Rough figures, taken from calculations and perturbed at random.

According to approximate r2SCAN meta-GGA, the segregation energy (from the interior of Si0.5Ge0.5) for interstitial H at the Si0.5Ge0.5/Si(001) interface (0.84×10¹⁴ per cm²) (remark: the alloy is an ordered stand-in) equals about -0.09 eV.
The value we adopt for the approximate HSE06 hybrid DFT segregation energy (from the interior of In0.5Al0.5As) of As- or P-site S at the In0.5Al0.5As-on-InP(001) interface (1.43×10¹⁴ per cm²) is -0.09 eV.
For a system consisting of F as an interstitial at the interface of Si0.5Ge0.5 on Si(001) (0.84×10¹⁴ per cm²) (remark: the alloy is an ordered stand-in), the approximate r2SCAN meta-GGA segregation energy (from the interior of Si0.5Ge0.5) is about 0.04 eV.
Density functional theory with approximate r2SCAN meta-GGA puts the segregation energy (from the interior of GaN) for the Al0.25Ga0.75N/GaN(0001) heterojunction with an interfacial O_N defect (0.95×10¹⁴ per cm²) at about 0.0 eV.
If you need the segregation energy (from the interior of Si0.5Ge0.5) for interstitial F at the Si0.5Ge0.5/Ge(001) interface (1.55×10¹⁴ per cm²) (remark: the alloy is an ordered stand-in), approximate HSE06 hybrid DFT gives about -0.10 eV.
If you need the segregation energy (from the interior of Si0.75Ge0.25) for substitutional N on Ge or Si sites at the Si0.75Ge0.25/Si(001) interface (0.84×10¹⁴ per cm²) (remark: another sort of site lies lower; the alloy is an ordered stand-in; a nearly equal site gives another shift), approximate r2SCAN meta-GGA gives about 0.00 eV.
Approximate HSE06 hybrid DFT | Al- or Ga-site Mn at the Al0.5Ga0.5As-on-GaAs(001) interface (1.56×10¹⁴ per cm²) | segregation energy (from the interior of GaAs) | 0.04 eV
Approximate HSE06 hybrid DFT predicts the segregation energy (from the interior of Al0.5Ga0.5As) for Al- or Ga-site Mn at the Al0.5Ga0.5As-on-GaAs(001) interface (1.56×10¹⁴ per cm²) to be about -0.08 eV.
The approximate r2SCAN meta-GGA value of the segregation energy (from the interior of GaAs) for the In0.25Ga0.75As/GaAs(001) heterojunction with an interfacial Sb_As defect (0.78×10¹⁴ per cm²) is 0.0 eV.
The approximate HSE06 hybrid DFT functional places the segregation energy (from the interior of GaAs) for Al- or Ga-site Be at the Al0.5Ga0.5As-on-GaAs(001) interface (1.56×10¹⁴ per cm²) at about 0.0 eV.
For the segregation energy (from the interior of Si0.5Ge0.5) for Ga in place of Ge or Si at the interface of Si0.5Ge0.5 on Si(001) (0.84×10¹⁴ per cm²) (remark: the alloy is an ordered stand-in), the approximate r2SCAN meta-GGA value is 0.2 eV.
